These calculated values have been blurred a little, so none is exact

{"formula": "HfZrO4", "sg": "Pc", "case": "Ga on Hf's site next to W on Hf's site, an ordered alloy", "xc": "approximate HSE", "remark": "some electrons of Ga_Hf–W_Hf(-7) may be the host's own; Ga_Hf–W_Hf(-7) may not be converged; the host may rearrange around Ga_Hf–W_Hf(-7); some electrons of Ga_Hf(-3) may be the host's own; the host may rearrange around Ga_Hf(-3); some electrons of W_Hf(-4) may be the host's own; a level of Ga_Hf–W_Hf may be missing", "binding energy (Ga_Hf (q = -3) + W_Hf (q = -4) ⇌ (Ga_Hf–W_Hf) (q = -7), > 0 is attractive) [eV]": -0.42}
{"formula": "alpha-aluminium oxide", "sg": "R3̄c", "case": "C_Al–La_Al complex", "xc": "approximate HSE", "binding energy (C_Al (q = 0) + La_Al (q = 0) ⇌ (C_Al–La_Al) (q = 0), > 0 is attractive) [eV]": 0.8}
{"formula": "zinc(II) oxide (ZnO)", "case": "Ag_Zn–Na_Zn complex", "xc": "approximate HSE", "remark": "a level of Na_Zn may be missing", "binding energy (Ag_Zn (q = -1) + Na_Zn (q = -1) ⇌ (Ag_Zn–Na_Zn) (q = -2), > 0 is attractive) [eV]": -0.69}
{"formula": "C", "sg": "Fd-3m", "case": "Mg on C's site next to Si on C's site", "xc": "approximate HSE", "binding energy (neutral pair from neutral constituents, > 0 is attractive) [eV]": 2.59}
{"formula": "β-gallia", "sg": "C2/m", "case": "S_O–V_O complex", "xc": "approximate HSE", "binding energy (S_O (q = 0) + V_O (q = +2) ⇌ (S_O–V_O) (q = +2), > 0 is attractive) [eV]": 0.59}
{"formula": "monoclinic hafnium dioxide", "sg": "P2₁/c", "case": "Ca_Hf–N_O complex", "xc": "approximate HSE", "remark": "the host may rearrange around Ca_Hf(0)", "binding energy (neutral pair from neutral constituents, > 0 is attractive) [eV]": 2.4}
{"formula": "A-lanthanum(III) oxide", "case": "N_O–V_La complex", "xc": "approximate HSE", "remark": "the host may rearrange around N_O–v_La(0); the host may rearrange around N_O(+3); N_O(+3) may not be converged", "binding energy (N_O (q = +3) + V_La (q = -3) ⇌ (N_O–V_La) (q = 0), > 0 is attractive) [eV]": 2.86}
{"formula": "tetragonal SrTiO3", "sg": "I4/mcm", "case": "La on Sr's site next to a vacancy of Ti", "xc": "approximate HSE", "remark": "sensitive to the host's soft mode; the perfect host can distort, which the reference lacks; La_Sr–v_Ti can rearrange into a lower defect; v_Ti can rearrange into a lower defect", "binding energy (La_Sr (q = +1) + V_Ti (q = -4) ⇌ (La_Sr–V_Ti) (q = -3), > 0 is attractive) [eV]": -0.16}
{"formula": "4H-carborundum", "case": "P_C–Hᵢ complex", "xc": "approximate HSE", "binding energy (neutral pair from neutral constituents, > 0 is attractive) [eV]": 2.92}
{"formula": "molybdenite (molybdenum(IV) sulfide)", "sg": "P6₃/mmc", "case": "Cl_S–Ti_Mo complex", "xc": "approximate HSE", "binding energy (Cl_S (q = +1) + Ti_Mo (q = -2) ⇌ (Cl_S–Ti_Mo) (q = -1), > 0 is attractive) [eV]": 1.31}
{"formula": "zinc-blende GaAs", "sg": "F-43m", "case": "Cu on Ga's site next to O on As's site", "xc": "approximate HSE", "binding energy (Cu_Ga (q = -2) + O_As (q = +1) ⇌ (Cu_Ga–O_As) (q = -1), > 0 is attractive) [eV]": 1}
{"formula": "α-quartz SiO2", "sg": "P3221", "case": "vacancy of O next to a vacancy of Si", "xc": "approximate HSE", "binding energy (neutral pair from neutral constituents, > 0 is attractive) [eV]": 4.47}
{"formula": "alpha-quartz germanium oxide", "case": "Al_Ge–N_O complex", "xc": "approximate HSE", "remark": "Al_Ge–N_O(+2) has rearranged away from the named sites; the host may rearrange around Al_Ge–N_O(+2); the host may rearrange around N_O(+2)", "binding energy (Al_Ge (q = 0) + N_O (q = +2) ⇌ (Al_Ge–N_O) (q = +2), > 0 is attractive) [eV]": 3.03}
{"formula": "monoclinic zirconium oxide", "sg": "P2₁/c", "case": "Ge_Zr–La_Zr complex", "xc": "approximate HSE", "remark": "the host may rearrange around Ge_Zr–La_Zr(+1)", "binding energy (Ge_Zr (q = +1) + La_Zr (q = 0) ⇌ (Ge_Zr–La_Zr) (q = +1), > 0 is attractive) [eV]": 0.62}
{"formula": "zirconium orthosilicate (ZrSiO₄)", "sg": "I4₁/amd", "case": "La_Zr–V_O complex", "xc": "approximate HSE", "binding energy (neutral pair from neutral constituents, > 0 is attractive) [eV]": 3.15}
{"formula": "indium gallium zinc oxide (InGaZnO₄)", "sg": "P2/m", "case": "V_Ga–V_O complex, ordered alloy", "xc": "approximate HSE", "remark": "v_Ga(-2) can rearrange into a lower defect; v_Ga can rearrange into a lower defect", "binding energy (V_Ga (q = -2) + V_O (q = +2) ⇌ (V_Ga–V_O) (q = 0), > 0 is attractive) [eV]": 2.45}